formula, method, remark, result
OsAl2(001) (I4/mmm)/Ta2O5(111) (C2/c) junction, ML-r2SCAN+rVV10 with HSE06 band edges, -, valence-band offset (OsAl2 minus Ta2O5) 3.53 eV
SiGe (87.5% Ge)/In0.25Al0.6875Ga0.0625As interface (substrate: InP(001)), ML-HSE06 + spin-orbit coupling, this method failed a lab check, conduction-band offset (In0.25Al0.6875Ga0.0625As minus Si0.125Ge0.875) 0.54 eV